# Neural-network predictions for materials that may not exist

When P on As's site in ZnGeAsP in I212121 (in the growth that favours it most) is calculated with ML-r2SCAN with HSE06 band edges (remark: further charges may be stable), the defect formation enthalpy with the Fermi energy at midgap is -0.03 eV.

When the point defect Er_Bi in AgBi2Se3Cl in P21/m (in the growth that favours it most) is calculated with ML-r2SCAN+rVV10 with HSE06 band edges (remark: further charges may be stable), the defect formation enthalpy with the Fermi energy at midgap is 0.65 eV.

When the point defect N_S in Mg3ZnCd8S3O9 in I222 (in the growth that favours it most) is calculated with ML-r2SCAN with HSE06 band edges (remark: further charges may be stable), the defect formation enthalpy with the Fermi energy at midgap is 3.45 eV.

We ran ML-r2SCAN with HSE06 band edges on the point defect Sn_Cu in YCuSnTeSe2 in Cmcm (in the growth that favours it most) (remark: further charges may be stable) and found that its defect formation enthalpy with the Fermi energy at midgap is 1.34 eV.

We ran ML-r2SCAN with HSE06 band edges on the point defect Re_i in rhenium(VII) oxide in P21/m (in the growth that favours it most) (remark: further charges may be stable) and found that its defect formation enthalpy with the Fermi energy at midgap is 3.08 eV.

When the point defect Li_i in ordered InAs0.5P0.5 in R3m (in the growth that favours it most) is calculated with ML-r2SCAN+rVV10 with HSE06 band edges (remark: further charges may be stable), the defect formation enthalpy with the Fermi energy at midgap is 0.02 eV.

We ran ML-r2SCAN+rVV10 with HSE06 band edges on the point defect Mg_Cu in Cu2In2Te3S in C2 (in the growth that favours it most) (remark: further charges may be stable) and found that its defect formation enthalpy with the Fermi energy at midgap is 0.85 eV.

When the point defect Ba_i in Cu2HgSiTe2Se2 in C2 is calculated with an ML model of the study of a defect (r2SCAN+rVV10, against HSE06's band edges) (remark: further charges may be stable), the defect formation energy (DFE) with EF at the center of the band gap, under defect-favoring growth conditions is 3.63 eV.

We ran an ML model of the study of a defect (r2SCAN, against HSE06's band edges) on the point defect Na_i in orthorhombic lead zirconate (remark: further charges may be stable) and found that its defect formation energy (DFE) with EF at the center of the band gap, under defect-favoring growth conditions is 1.63 eV.

When the point defect Cd_Ru in ordered RuSe0.5S1.5 in P21 is calculated with an ML model of the study of a defect (r2SCAN, against HSE06's band edges) (remark: further charges may be stable), the defect formation energy (DFE) with EF at the center of the band gap, under defect-favoring growth conditions is 2.22 eV.

We ran ML-r2SCAN with HSE06 band edges on the point defect O_P in Cd2SiGeP4 in I-4 (in the growth that favours it most) (remark: further charges may be stable) and found that its defect formation enthalpy with the Fermi energy at midgap is 2.24 eV.

When the point defect N_O in BaAl4O7 in Pnma (in the growth that favours it most) is calculated with ML-r2SCAN with HSE06 band edges (remark: further charges may be stable), the defect formation enthalpy with the Fermi energy at midgap is 1.70 eV.

When the point defect V_Ca in Ca3Ti2O7 in Fmm2 (in the growth that favours it most) is calculated with ML-r2SCAN with HSE06 band edges (remark: further charges may be stable), the defect formation enthalpy with the Fermi energy at midgap is 1.49 eV.

When the point defect As_Ga in Ga2TeS2 in Cc (in the growth that favours it most) is calculated with ML-r2SCAN+rVV10 with HSE06 band edges (remark: further charges may be stable), the defect formation enthalpy with the Fermi energy at midgap is 1.68 eV.

When the point defect H_i in BiSb3Te6 in R-3m (in the growth that favours it most) is calculated with ML-r2SCAN+rVV10 with HSE06 band edges (remark: further charges may be stable), the defect formation enthalpy with the Fermi energy at midgap is 1.69 eV.

We ran ML-r2SCAN with HSE06 band edges on the point defect Mg_Cu in CaCuP in P63/mmc (in the growth that favours it most) (remark: further charges may be stable) and found that its defect formation enthalpy with the Fermi energy at midgap is 1.45 eV.